formula	symmetry	case	theory	remark	result
Zn3SiGe2As6	I-42d	silicon–zinc anti-site defect pair, charge: 0	ML-r²SCAN	-	antisite pair formation energy (nearby sites) 0.9 eV
BeCd7As7P9	P1	Li_P center	ML-HSE06	further charges may be stable	trap level E_t − E_v (0/−) 0.6 eV
LiCdAsO4	Pna21	-	ML-r²SCAN	-	static dielectric constant κ 7
Na2LaAcS4	P2/m	-	ML-r2SCAN+rVV10	-	hole effective mass 1.8 m_e
glassy Ta0.55Ba0.31Te0.14O1.96	-	-	ML-r²SCAN	a learned potential made the glass	low-frequency dielectric constant 15
a-Ta0.6Lu0.4O2.1 gate dielectric on 1L MoTe2	-	-	ML-r2SCAN with hybrid band edges	a learned potential made the glass; this method failed a lab check	ΔE_c (Ta0.6Lu0.4O2.1 relative to MoTe2) 1.2 eV
amorphous Si78Mg13Ta9 oxide	-	-	an ML model of a learned potential	-	mass density (ρ) 2.8 g/cm^3
WO(P2O7)	C2/m	-	ML-HSE06	-	predicted E_gap 3.4 eV
Cu	P63/mmc	dilute Si solute	ML-r2SCAN+rVV10	-	solution energy relative to the elemental solute -0.2 eV
LiAlW3O11	P1	-	ML-HSE06	without LO-TO splitting	top zone-centre optical mode 1035 cm-1
AlAs/Cd0.4375Mg0.5625S0.375Se0.625 on InP(001)	-	-	ML-HSE06+SOC	this method failed a lab check	ΔE_v (AlAs relative to Cd0.4375Mg0.5625S0.375Se0.625) 1.2 eV
Ga13Ge2I24	P-3	(10-10) slab	ML-r2SCAN+U+rVV10	-	surface energy σ 0.2 J/m2
glassy Ca0.62Si0.32Nb0.06O1.41	-	-	ML-r2SCAN+rVV10	a learned potential made the glass	ΔE_form -3.2 eV per atom
BaCd2Zn2Se4S	P-4m2	-	ML-r²SCAN	-	predicted E_gap 1.5 eV
Ca2VBi	P4/mmm	-	ML-PBEsol	-	electron-phonon resistivity at 300 K 56 μΩ-cm
CdZn3Be4Se8	P-42m	-	ML-r2SCAN+rVV10	-	predicted E_gap 2.7 eV